Machine-learning estimates for known or invented materials

Task: estimate the ML-r2SCAN+rVV10 result for AgMg(110) on Li3PO4(110) (lithiophosphate structure) (remark: this method failed a lab check).
Answer: work of adhesion (capped at twice the metal surface energy) 0.49 J/m2

Q: What does ML-r2SCAN+U give for Cd<sub>2</sub>MnO<sub>4</sub> in I4<sub>1</sub>/amd?
A: The log-log slope of magnetic moment versus volume is 0.3.

Q: What does ML-r2SCAN+rVV10 give for YB<sub>4</sub>(110) on a Co<sub>2</sub>FeAl(110) substrate?
A: The minimum interfacial distance is 2.0 Å.

Task: estimate the ML-r2SCAN+rVV10 result for Mo(110) on a Nb<sub>2</sub>C(0001) substrate (remark: this method failed a lab check).
Answer: work of adhesion (capped at twice the metal surface energy) 6 J/m2